Formula  Symmetry  Case  Theory  Remark  Result
Na3GdN2(111) surface  Ia-3  -  ML-r²SCAN+rVV10  -  VBM depth below vacuum 2.14 eV
copper niobium sulfide  P-43m  H at the S position  ML-HSE  further charges may be stable  (0/-) thermodynamic transition level above the valence band edge 2.15 eV
amorphous SiO2/HfO2 with an oxide layer of 50% Ga and 50% Sc, at 3.6×10¹⁴ cations/cm²  -  -  ML-r²SCAN  a learned potential made the glass; this method failed a lab check; the HfO2 is largely crystalline  Vth change -0.034 V
NaAg3Br4  Aem2  -  ML-HSE  -  high-frequency dielectric constant 3.64
TlZn2AgC2O7  Pm  -  ML-r²SCAN  -  electronic part of the relative permittivity at the r²SCAN level 3.44
SrFe2Al3(10-10) surface  P6/mmm  -  an ML model of the study of adsorption in HSE06+D4 (starting from r²SCAN's structures)  -  E_ads of COOH (HSE06+D4) -2.14 eV
Ti4Ga5  Pm  -  ML-r²SCAN  -  predicted electronic band gap 0.00 eV
BiScO3/BaSnO3 grown on Sr0.5Pb0.5TiO3(001)  -  -  an ML model of a dielectric-dependent hybrid + SOC  this method failed a lab check  conduction band offset (BaSnO3 relative to BiScO3) -1.41 eV